ML estimates for real and hypothetical materials (not simulated directly):

TiAs2O7 (C2) by ML-G0W0 with spin-orbit coupling → predicted band gap 5.27 eV
tetragonal Rh4ScY3 (#123), scandium–yttrium anti-site defect pair, charge: 0 by ML-r²SCAN → formation energy of a close antisite pair 0.00 eV
K6Ge2B2Te5S5 (C2) by ML-r²SCAN → predicted band gap 1.84 eV
SrZn7Se8 (P3m1), interstitial Zn by ML-r2SCAN with HSE06 band edges (remark: further charges may be stable) → (+/0) charge transition level above the VBM 1.88 eV